# Values estimated by a neural network for possibly hypothetical materials (not simulated directly)

Task: estimate the ML-r²SCAN result for the (11-1) surface of Na2ZrGe2O7 (space group C2/c).
Answer: ionization energy 6.08 eV

Task: estimate the ML-r2SCAN+rVV10 result for the (100) monoclinic C3H5LiO2 surface (space group P2_1/c, monoclinic).
Answer: ionization energy 5.90 eV

Task: estimate the ML-r²SCAN result for the (010) orthorhombic Ba4GaTaO8 surface (space group Cmmm, orthorhombic).
Answer: ionization energy 3.29 eV

Task: estimate the ML-r²SCAN result for the (0001) surface of Li3ScS3 (space group P-31m).
Answer: ionization energy 4.52 eV

Task: estimate the ML-r²SCAN result for the (001) monoclinic ZnScGaO4 surface (space group P2_1/m, monoclinic).
Answer: ionization energy 6.86 eV

Q: What does ML-r²SCAN give for the (310) monoclinic Sn5P2N4O8 surface (space group Pm, monoclinic)?
A: The ionization energy is 5.51 eV.

Task: estimate the ML-r2SCAN+rVV10 result for the (001) monoclinic Cs2HgGeTe4 surface (space group C2/c, monoclinic).
Answer: ionization energy 4.27 eV

Task: estimate the ML-r2SCAN+U+rVV10 result for the (0001) trigonal Ni2MnCl6 surface (space group P-3m1, trigonal).
Answer: ionization energy 7.16 eV

Task: estimate the ML-r2SCAN+rVV10 result for the (01-12) trigonal GeSiO4 surface (space group P3_121, trigonal).
Answer: ionization energy 8.10 eV

Q: What does ML-r²SCAN give for the (121) orthorhombic CaI2 surface (space group Pbca, orthorhombic)?
A: The ionization energy is 6.58 eV.

Task: estimate the ML-r2SCAN+rVV10 result for the (010) monoclinic As2Te2Se surface (space group P2_1/c, monoclinic).
Answer: ionization energy 5.07 eV

Q: What does ML-r2SCAN+rVV10 give for the (100) orthorhombic Ag2SiSeTe2 surface (space group Imm2, orthorhombic)?
A: The ionization energy is 5.22 eV.